Surrogate-model predictions

With ML-estimated HSE06 hybrid DFT, we obtain for the Li_Mo–Cl_S pair in 2H-MoS2 (remark: shallow levels aren't counted) a (0/−1) acceptor level above the valence band of 0.33 eV.
With ML-predicted HSE06 hybrid DFT, we obtain for the v_Al–Sr_Al pair in sapphire (Al2O3) (remark: shallow levels aren't counted) a (−1/−2) double acceptor level above the valence band of 2.02 eV.
With ML-HSE06 hybrid DFT, we obtain for the Zn_Si–Al_Si pair in sinoite (Si2N2O) (remark: shallow levels aren't counted) a (−1/−2) double acceptor level above the valence band of 1.85 eV.
Calculations on F on O's site next to Lu on Hf's site in HfO2 (Pca21) with ML-HSE06 hybrid DFT (remark: shallow levels aren't counted) yield a (+1/0) donor level above the valence band of 0.4 eV.
Calculations on the S_Ge–P_Ge pair in Ge with ML-estimated HSE06 hybrid DFT (remark: shallow levels aren't counted) yield a (+1/−1) transition level above the valence band of 0.74 eV.
With ML-predicted HSE06 hybrid DFT, we obtain for the N_i–Cu_i pair in alpha-quartz SiO2 (No. 154) (remark: shallow levels aren't counted) a (+3/+2) triple donor level above the valence band of 0.06 eV.
With ML-HSE06 hybrid DFT, we obtain for the O_i–Ba_C pair in cubic diamond (C) (remark: shallow levels aren't counted) a (−1/−2) double acceptor level above the valence band of 3.95 eV.
Calculations on the Cl_i–Ag_Si pair in Si with estimated HSE06 hybrid DFT (remark: shallow levels aren't counted) yield a (+1/0) donor level above the valence band of 0.38 eV.